Surrogate-model predictions

ML-predicted r²SCAN+rVV10 predicts that a film of TiIr3(100) on RuB2(110) has a separation work of 5.25 J/m².

ML-predicted r²SCAN+rVV10 gives a film of ScSe(100) on Y3Ge5(001) a separation work of 1.07 J/m².

ML-predicted r²SCAN+rVV10 gives a film of V8N(110) on GaSb(100) (remark: this method failed a lab check: work of separation) a separation work of 3.34 J/m².

ML-predicted r²SCAN+rVV10 gives a film of PtS2(0001) on Ba2PCl(0001) a separation work of 0.24 J/m².